Machine-learning estimates, not calculations

{"formula": "Sb₂S₃(100) on CdGeAs₂(100)", "xc": "surrogate r²SCAN+rVV10", "work of separation [J m-2]": 0.47}
{"formula": "YNiBi(100) on HfSe₂(0001)", "xc": "surrogate r²SCAN+rVV10", "work of separation [J m-2]": 0.94}
{"formula": "Ccce AuSn4(010) on F-43m YPtSb(100)", "xc": "surrogate r²SCAN+rVV10", "remark": "this method failed a lab check: work of separation", "work of separation [J m-2]": 1.75}
{"formula": "CsPbF₃(100) on monoclinic Ga₂O₃(100)", "xc": "surrogate r²SCAN+rVV10", "work of separation [J m-2]": 0.47}
{"formula": "I4/mcm Cr5B3(112) on P63mc Ru7B3(0001)", "xc": "surrogate r²SCAN+rVV10", "work of separation [J m-2]": 5.82}
{"formula": "Fm-3m Ir(111) on Cmc21 K2S3(110)", "xc": "surrogate r²SCAN+rVV10", "remark": "this method failed a lab check: work of separation", "work of separation [J m-2]": 1.21}
{"formula": "P-4m2 AlGaAs2(112) [zincblende (110)] on Fd-3m Si(100)", "xc": "surrogate r²SCAN+rVV10", "work of separation [J m-2]": 1.65}
{"formula": "YbIn(110) on InVO₄(011)", "xc": "surrogate r²SCAN+rVV10", "remark": "this method failed a lab check: work of separation", "work of separation [J m-2]": 2.16}